Machine-learning estimates, not calculations

1. Ti5Si3(10-10)/AgInTe2(110): ML-estimated r2SCAN+rVV10 (remark: this method failed a lab check: work of separation) work of separation 2.13 J/m²